Estimated by a model fitted to DFT

When one Co atom in an interstitial position paired with substitutional F on the O site at nearest-neighbour distance in bixbyite In2O3 is calculated with surrogate HSE06, the binding energy (positive if they attract) (Fermi level at the host's own trapped hole's level) is -1.32 eV.
When vacancy-mediated I diffusion in Ge [Fd-3m] (diamond-cubic, on Ge's site, paired with a vacancy of Ge, charge +2) is calculated with estimated HSE06, the migration barrier is 1.56 eV.
When a nearest-neighbor pair of interstitial Li and Bi at a Si site in diamond cubic Si is calculated with estimated HSE06, the binding energy with the Fermi level at the valence band's top is -0.36 eV.
When titanium on the aluminum site paired with a vanadium interstitial in α-alumina is calculated with surrogate HSE06, the E_b for neutral pair from neutral constituents (positive means attraction) is 1.77 eV.
We ran ML-predicted HSE06 on the P_C substitutional defect adjacent to the Ni interstitial in 4H-SiC (remark: shallow levels aren't counted) and found that its thermodynamic charge transition level (+2/+1) from the valence band is 0.53 eV.
When the Sr_Hf-K_i pair in monoclinic HfO2 [P21/c] is calculated with ML-estimated HSE06, the pair binding energy at total charge +2 is 0.15 eV.
When the complex formed by interstitial vanadium and phosphorus on the indium site in zinc-blende InP [F4̄3m, #216] is calculated with ML-estimated HSE06, the association energy for Fermi energy at mid-gap (positive = bound) is 0.75 eV.
When interstitial F next to interstitial O in wurtzite GaN [P63mc] is calculated with estimated HSE06 (remark: shallow levels aren't counted), the (0/-1) level measured from the valence band maximum is 1.08 eV.
When Na on Ca's site next to S on F's site in CaF2 [Fm-3m] is calculated with estimated HSE06, the binding energy (positive if they attract) (Na_Ca(0) + S_F(+3) → Na_Ca–S_F(+3)) is 2.5 eV.
When the Be_Zr-Te_O complex in monoclinic ZrO2 is calculated with ML-predicted HSE06 (remark: shallow levels aren't counted), the +6/+4 level relative to the VBM is 0.53 eV.
When the complex formed by a substitutional arsenic impurity and a substitutional vanadium impurity in C [Fd-3m] is calculated with estimated HSE06 (remark: shallow levels aren't counted), the transition level above valence band (0/-1) is 4.87 eV.
When C on Si's site next to Ca on Si's site in α-quartz SiO2 is calculated with ML-estimated HSE06 (remark: shallow levels aren't counted), the +2/+1 charge-state transition energy above the VBM is 0.44 eV.
When O occupying one Be site as a nearest neighbour of Ca at a site normally held by Be in bromellite (BeO) is calculated with ML-estimated HSE06, the binding energy (positive if they attract) (Ca_Be(0) + O_Be(-3) → Ca_Be–O_Be(-3)) is 1.85 eV.
We ran ML-estimated HSE06 on Sb on the Al site next to a Se atom occupying a N site in wurtzite AlN [P63mc] (remark: shallow levels aren't counted) and found that its +1/0 level, VBM-referenced is 4.57 eV.
We ran ML-HSE06 on the In_Si-Ta_Hf complex in HfSiO4 [I41/amd] and found that its energy gain upon In_Si(-1) + Ta_Hf(-2) → In_Si–Ta_Hf(-3) is -0.14 eV.
When Ni(Si) diffusing via V(Si) in CoSi2 (fluorite-type) is calculated with ML-r2SCAN, the long-range migration barrier is 1.72 eV.
When the first-neighbour pair formed by Re occupying one Zn site and the Sn-on-Zn substitution in wurtzite ZnO is calculated with ML-estimated HSE06, the energy lowering upon pairing, Re_Zn(+1) + Sn_Zn(+1) → Re_Zn–Sn_Zn(+2) is -0.19 eV.
We ran ML-predicted HSE06 on a complex of a Cd_Hf substitution and an yttrium atom occupying a hafnium site in HfZrO4 [Pc] (an ordered alloy) and found that its binding energy of the pair in charge state -3 is -0.26 eV.
We ran estimated HSE06 on the W_Ga-Y_Ga pair in β-Ga2O3 (remark: shallow levels aren't counted) and found that its +3/+2 transition level relative to the CBM (downward) is 2.38 eV.